Rough figures, taken from calculations and perturbed at random

| compound | space group | case | theory | remark | result |
|---|---|---|---|---|---|
| ZnO | P63mc | interstitial He, q = 0, wurtzite | approximate r2SCAN | - | migration barrier (along [0 0 1]) 0.68 eV |
| BN | F-43m | interstitial tin diffusion, zinc-blende, charge +2 | approximate r2SCAN | - | activation energy for migration (in all three dimensions) 7.36 eV |
| hafnon, HfSiO4 | - | C(O) diffusing via V(O) in the 0 charge state | approximate r2SCAN | In r2SCAN a form with the empty site further from the guest, or the host further rearranged, lies up to 0.8 eV below the lowest compact form | migration barrier (along [1 0 0]) 1.85 eV |
| WSe2 | P63/mmc | F migration by the interstitial mechanism, bulk 2H, charge -1 | approximate r2SCAN | r2SCAN's barrier changed by -0.10 eV from the smaller supercell to the larger, so it may not be converged in the cell's size | rate-limiting migration barrier (within the (0 0 1) plane) 1.63 eV |
| TiO2 | P42/mnm | Ga hopping via vacancies, rutile, on Ti's site, paired with a vacancy of Ti, charge -5 | approximate r2SCAN | The guest and the vacancy have formal charges of one sign, so they may repel, and be kept together only by the definition | migration barrier (within the (0 0 1) plane) 1.58 eV |
| Sc2O3 | Ia-3 | migration of interstitial cobalt, bixbyite, charge +3 | approximate HSE06 | r2SCAN's barrier changed by -0.30 eV from the smaller supercell to the larger, so it may not be converged in the cell's size; At the highest saddle the closed shell isn't the lowest electronic state; If the spin changes on the way, to 2 unpaired electrons, the barrier in r2SCAN in the smaller cell could be as low as 2.16 eV; If the spin changes on the way, to 4 unpaired electrons, the barrier in r2SCAN could be as low as 2.07 eV; If the spin changes on the way, to 4 unpaired electrons, the barrier in HSE06 could be as low as 1.94 eV | energy barrier for diffusion (excluding formation) (in all three dimensions) 2.99 eV |
| Ge | Fd-3m | In interstitial, q = +1, diamond-cubic | approximate r2SCAN | - | diffusion barrier (in all three dimensions) 1.27 eV |
| Au | Fm-3m | Re migration by the vacancy mechanism, fcc, on Au's site, paired with a vacancy of Au | approximate r2SCAN | - | energy barrier for diffusion (excluding formation) (in all three dimensions) 0.97 eV |
| rutile SnO2 | - | interstitial Ta in the +3 charge state | approximate r2SCAN | At the lowest form or the saddle a carrier is only weakly bound, and spreads over much of the supercell | diffusion barrier (within the (0 0 1) plane) 1.72 eV |
| zinc-blende AlAs | - | mobile interstitial Be, q = +2 | approximate r2SCAN | - | activation energy for migration (in all three dimensions) 0.64 eV |
| SiC | F-43m | Te_Si bound to a nearest-neighbour Si vacancy, q = 0, 3C | approximate r2SCAN | r2SCAN's barrier changed by +0.47 eV from the smaller supercell to the larger, so it may not be converged in the cell's size; The program warned of excitonic_instability at the lowest form or on the highest hop, so an electronic state may not be the lowest; At the highest saddle the closed shell isn't the lowest electronic state | long-range migration barrier (in all three dimensions) 5.15 eV |
| rock-salt TaC | - | Mn(Ta) diffusing via V(Ta) | approximate r2SCAN | The lowest form has the vacancy as far from the guest as the definition allows, so they may repel, and be kept together only by the definition | kinetic barrier to long-range diffusion (in all three dimensions) 4.35 eV |
| zinc-blende InP | - | diffusing Ga interstitials, q = +3 | approximate r2SCAN | - | migration barrier (in all three dimensions) 1.15 eV |
| C | Fd-3m | interstitial Fe diffusion, diamond-cubic, charge +1, unpaired electrons: 1 | approximate r2SCAN | - | hopping barrier for long-range diffusion (in all three dimensions) 1.62 eV |
| GaSb | F-43m | diffusing P interstitials carrying total charge +1, zinc-blende | approximate HSE06 | - | energy barrier for diffusion (excluding formation) (in all three dimensions) 0.81 eV |
| Y2O3 | Ia-3 | interstitially diffusing Ar, q = 0, bixbyite | approximate HSE06 | - | migration barrier (in all three dimensions) 1.83 eV |
| MgO | - | interstitial F atoms in charge state +1, rock-salt | approximate r2SCAN | At the highest saddle the closed shell isn't the lowest electronic state | migration enthalpy (in all three dimensions) 2.66 eV |
| In2O3 | Ia-3 | mobile interstitial Na in the +1 charge state, bixbyite | approximate HSE06 | - | migration barrier (in all three dimensions) 0.88 eV |
| hcp Co | - | Nb substituting Co and migrating via a Co vacancy | approximate r2SCAN | - | migration barrier (in all three dimensions) 1.23 eV |
| InGaZnO4 | - | diffusing Ag interstitials in the +2 charge state, ordered crystalline, unpaired electrons: 1 | approximate r2SCAN | In r2SCAN a form with the displaced host atom further from the guest, or the host further rearranged, lies up to 0.2 eV below the lowest compact form | migration barrier (along [0 1 0]) 0.98 eV |
| Si3N4 | P63/m | +2 state of O on N moving with a neighbouring V_N, β-phase | approximate r2SCAN | At the highest saddle the closed shell isn't the lowest electronic state | migration enthalpy (along [0 0 1]) 4.52 eV |
| TiC | - | Ag_Ti–V_Ti pair, rock-salt | approximate r2SCAN | The search reached its limit of time before it had tried every likely hop, so a lower path is likelier than usual; The C atoms round a vacancy of Ti can bond to each other in many ways, of which a search meets only some | migration enthalpy (in all three dimensions) 5.66 eV |
| MoS2 | P63/mmc | interstitial Pt in charge state 0, bulk 2H | approximate HSE06 | r2SCAN's barrier changed by -0.10 eV from the smaller supercell to the larger, so it may not be converged in the cell's size | migration barrier (within the (0 0 1) plane) 0.63 eV |
| GeO2 | - | Ru_int^+2, rutile | approximate r2SCAN | - | migration energy (along [1 0 0]) 2.6 eV |
| Ga2O3 | C2/m | P interstitial [+5], β-phase | approximate r2SCAN | In r2SCAN a form with the displaced host atom further from the guest, or the host further rearranged, lies up to 0.2 eV below the lowest compact form | migration energy (along [0 1 0]) 2.17 eV |
| HfO2 | Pca21 | C hopping via vacancies, polar orthorhombic, on O's site, paired with a vacancy of O, charge 0 | approximate r2SCAN | - | kinetic barrier to long-range diffusion (along [0 0 1]) 1.46 eV |
| Al2O3 | R-3c | Mg migration by the interstitial mechanism, corundum, charge +2 | approximate r2SCAN | - | long-range migration barrier (in all three dimensions) 2.91 eV |
| CdTe | F-43m | H migration by the interstitial mechanism, zinc-blende, charge +1 | approximate r2SCAN | - | hopping barrier for long-range diffusion (in all three dimensions) 0.26 eV |
| ZnTe | - | As(Te) diffusing via V(Te) [-1], zinc-blende | approximate r2SCAN | - | migration barrier (in all three dimensions) 2.2 eV |
| zinc-blende ZnS | - | H atom at an interstitial site with charge +1 | approximate r2SCAN | - | activation energy for migration (in all three dimensions) 0.35 eV |
| BeO | P63mc | molybdenum migration by the interstitial mechanism, wurtzite, charge +2, unpaired electrons: 2 | approximate r2SCAN | - | kinetic barrier to long-range diffusion (within the (0 0 1) plane) 1.25 eV |
| AlN | P63mc | As on N moving with a neighbouring V_N carrying total charge +1, wurtzite | approximate r2SCAN | - | migration barrier (within the (0 0 1) plane) 4.97 eV |